Neural-network predictions for possibly hypothetical materials

Q: What does ML-r²SCAN give for the GaAs(110)–Zr2Pd interface?
A: The interfacial energy per unit area (γ_int) is -0.2 J m⁻².

Task: estimate the ML-r²SCAN result for FeRhSi (P-4m2).
Answer: ωp 3.9 eV